Compound; Symmetry; Theory; Elastic tensor component C13 [GPa]
Sc3InS6; No. 146; ML-DFT (r2SCAN); 62
Ca8ZnSi14Pd8O7; No. 1; ML-DFT (r2SCAN); 76
TiNb(PO4)3; No. 161; ML-DFT (r2SCAN); 72
La2Ir4PdO3; No. 115; ML-DFT (r2SCAN); 137
MnAl3Ga2; Cmmm; ML-DFT (r2SCAN); 53
YTa2Mn3; No. 123; ML-DFT (r2SCAN); 62
CrNi12Al3; P4/mmm; ML-DFT (r2SCAN); 163
Nb2Cr3Ga; R-3m; ML-DFT (r2SCAN); 152
YIrSi; No. 88; ML-DFT (r2SCAN); 111
Ac2Zn3CdIn; No. 1; ML-DFT (r2SCAN); 33
CsDyS2; No. 166; ML-DFT (r2SCAN); 28
ordered InGa0.5Al0.5S3; No. 15; ML-r²SCAN+rVV10; 27
MoNi6Rh; No. 69; ML-DFT (r2SCAN); 176
AgV4O10; P1; ML-r²SCAN+U; 50
Ba6Ge2N; P21/c; ML-DFT (r2SCAN); 15
C12H17NO3S; No. 5; ML-r²SCAN+rVV10; 9